Estimates, from a fitted model

For each compound: ML-estimated modulus of elasticity [GPa]; ML-estimated room-temperature thermal conductivity [W/m·K]; ML-estimated formation enthalpy [eV/atom]
Ba₀.₉₂Ni₄Sb₆.₃₃Sn₅.₆₇ 115 16.6 -0.33
Co₂₁.₉₆Ir₁.₀₄Cd₆ 148 24.8 0.08
Ba₀.₉₂Ni₄Sn₉Sb₃ 106 17.9 -0.32
Ti6InSiN4 287 6.9 -1.4
Nb₆.₃₉Co₆.₆₁ (R-3m) 241 11.0 -0.18
Ti0.4In0.6N 212 11.7 -0.71
MoPd2 255 46.9 -0.09
Cd3 Ga3 P5 92 3.60 -0.33
Be12 Co1 282 61 -0.09
Au₀.₂₉Nb₀.₇₁C 291 21.3 -0.33
ErIr2B2C 210 19.0 -0.58
Sc₀.₄₁Yb₁.₅₉C₂O₇ 132 3.20 -2.7
HfIr₀.₃₈₄Al₀.₅₇₆ 185 12.9 -0.76
Dy3SbO7 220 1.73 -3.3
LuFe₀.₃Mn₀.₇O₃ 186 3.06 -2.9
Hf₃Si₀.₅₁Ge₀.₄₉C₂ 303 22.0 -1.0
ScCrSb 114 4.65 -0.61
Fe7 Nb6 239 8.0 -0.11
GeB₀.₀₁₅C₀.₉₈₇S₀.₀₃ (P6₃mc) 298 97 0.16
ytterbium disilicide 127 20.5 -0.55
Zr₀.₇Cu₀.₃ 102 13.7 -0.12
Ti₀.₀₃Nb₀.₉₇C 475 56 -0.73
RbTa2S 72 7.7 -0.61
Zn₀.₉Cd₀.₁ 99 78 -0.04
Cr2PdC 216 10.1 -0.15
Mg₀.₉₂In₀.₀₈Ag₂ 69 109 -0.14
Sc2Ge2O7 185 7.2 -2.9
HfY2O5 191 5.3 -3.9
Cu3 H9 O7 S4 30.9 1.76 -0.76
Ni6 V7 213 19.3 -0.15
cobalt diboride 343 40.4 -0.19
Na2 O6 Te1 Zr1 211 3.73 -2.3